ML-SCAN gives Li3Gd(BO3)2 [#14] an estimated minimum direct energy gap of 4.93 eV.